Estimated by a model fitted to DFT

We ran ML-estimated r2SCAN+rVV10 on the hexagonal Cr₂AlC (101̄0)/tetragonal SrWO₄ (101) interface (remark: this method failed a lab check: work of separation) and found that its interfacial work of separation is 0.84 J/m².

We ran ML-estimated r2SCAN+rVV10 on the orthorhombic Cu₃Ge (001)/tetragonal ZrSiSe (001) interface and found that its interfacial work of separation is 0.75 J/m².

We ran ML-estimated r2SCAN+rVV10 on P63/mmc Dy(0001) on P212121 BaSiO3(001) (remark: this method failed a lab check: work of separation) and found that its interfacial work of separation is 1.14 J/m².

We ran ML-estimated r2SCAN+rVV10 on the C11b TaNi₂ (110)/cubic HfRu (110) interface and found that its interfacial work of separation is 4.68 J/m².

We ran ML-estimated r2SCAN+rVV10 on the tetragonal SrS₂ (112)/tetragonal AlInAs₂ (100) [zincblende (110)] interface and found that its interfacial work of separation is 1.16 J/m².

We ran ML-estimated r2SCAN+rVV10 on C2/m Nb2Se(001) on P42/mnm RuO2(101) and found that its interfacial work of separation is 2.13 J/m².

We ran ML-estimated r2SCAN+rVV10 on the hexagonal InN (101̄0)/monoclinic Y₂SiO₅ (111̄) interface and found that its interfacial work of separation is 1.14 J/m².

When the cubic Fe (100)/orthorhombic YGe (111) interface is calculated with ML-estimated r2SCAN+rVV10, the interfacial work of separation is 3.27 J/m².

We ran ML-estimated r2SCAN+rVV10 on the FeB-type TiB (001)/cubic Li₂Se (110) interface (remark: this method failed a lab check: work of separation) and found that its interfacial work of separation is 1.28 J/m².

When Im-3m Li(111) on Pnma NiSi(001) is calculated with ML-estimated r2SCAN+rVV10, the interfacial work of separation is 2.44 J/m².

We ran ML-estimated r2SCAN+rVV10 on I41/amd Sn(110) on F-43m TmNiSb(110) (remark: this method failed a lab check: work of separation) and found that its interfacial work of separation is 1.8 J/m².

When the cubic HgF₂ (111)/trigonal BaMg₂P₂ (0001) interface is calculated with ML-estimated r2SCAN+rVV10, the interfacial work of separation is 1.8 J/m².

When R-3m Sr2NBr(0001) on F-43m AlP(111)A is calculated with ML-estimated r2SCAN+rVV10, the interfacial work of separation is 0.79 J/m².

When the trigonal Ta₂C (101̄0)/body-centered cubic Na (110) interface is calculated with ML-estimated r2SCAN+rVV10, the interfacial work of separation is 1.88 J/m².

When the body-centered cubic K (110)/hexagonal Ti₂InN (0001) interface is calculated with ML-estimated r2SCAN+rVV10, the interfacial work of separation is 0.93 J/m².

We ran ML-estimated r2SCAN+rVV10 on Ag (001) bonded to C-terminated W₂C (110) (remark: this method has passed no lab check, and failed one on pairs that react) and found that its interfacial work of separation is 2.17 J/m².

When the TiSi₂ (001) (Cmcm)/tetragonal SrGa₄ (103) interface is calculated with ML-estimated r2SCAN+rVV10, the interfacial work of separation is 1.66 J/m².

When the tetragonal PtS (101)/tetragonal Ag₂BaGeS₄ (001) interface is calculated with ML-estimated r2SCAN+rVV10, the interfacial work of separation is 0.94 J/m².

We ran ML-estimated r2SCAN+rVV10 on Pa-3 PdAs2(100) on I-4 BPO4(100) (remark: this method failed a lab check: work of separation) and found that its interfacial work of separation is 0.27 J/m².

When the hexagonal Zn (0001)/rhombohedral GeSb₂Te₄ (0001) interface is calculated with ML-estimated r2SCAN+rVV10 (remark: this method failed a lab check: work of separation), the interfacial work of separation is 0.51 J/m².

When the CaCu5-type YCo₅ (0001)/TiSi₂ (001) (Fddd) interface is calculated with ML-estimated r2SCAN+rVV10, the interfacial work of separation is 5.19 J/m².

We ran ML-estimated r2SCAN+rVV10 on the tetragonal WSi₂ (101)/orthorhombic CaSO₄ (100) interface (remark: this method failed a lab check: work of separation) and found that its interfacial work of separation is 0.38 J/m².

When the cubic ScSe (100)/trigonal SiTe₂ (0001) interface is calculated with ML-estimated r2SCAN+rVV10, the interfacial work of separation is 1.27 J/m².

When the cubic Rb₂S (110)/tetragonal CuAlSe₂ (110) interface is calculated with ML-estimated r2SCAN+rVV10, the interfacial work of separation is 0.92 J/m².

When the L12 TmIn₃ (110)/orthorhombic LaGaO₃ (001) interface is calculated with ML-estimated r2SCAN+rVV10 (remark: this method failed a lab check: work of separation), the interfacial work of separation is 1.53 J/m².

We ran ML-estimated r2SCAN+rVV10 on P63/mmc RhTe(10-11) on Fm-3m ZrN(100) and found that its interfacial work of separation is 2.39 J/m².

We ran ML-estimated r2SCAN+rVV10 on the trigonal HfTe₂ (0001)/cubic NiAl (110) interface and found that its interfacial work of separation is 0.56 J/m².

We ran ML-estimated r2SCAN+rVV10 on Zr(0001) on LaScO3(010) (orthorhombic perovskite structure) (remark: this method failed a lab check: a work of adhesion's change between two substrates) and found that its interfacial work of separation is 2.16 J/m².

When the cubic LiBr (100)/tetragonal Cu₂ZnGeSe₄ (101) interface is calculated with ML-estimated r2SCAN+rVV10, the interfacial work of separation is 0.21 J/m².

We ran ML-estimated r2SCAN+rVV10 on the α-V₃S (110)/orthorhombic SrSi₆N₈ (100) interface (remark: this method failed a lab check: work of separation) and found that its interfacial work of separation is 2.55 J/m².

We ran ML-estimated r2SCAN+rVV10 on the body-centered cubic Li (100)/cubic YIr₂ (100) interface and found that its interfacial work of separation is 2.64 J/m².

When the marcasite-type NiSb₂ (010)/orthorhombic NbB (001) interface is calculated with ML-estimated r2SCAN+rVV10, the interfacial work of separation is 2.3 J/m².